formula  space group  method  α_e [Å³ per formula unit]
ZnGa2S3O  P1, triclinic  ML-DFT-HSE06  18.3
Ra4LaTiNb3O15  P3m1, trigonal  ML-DFT-HSE06  46.2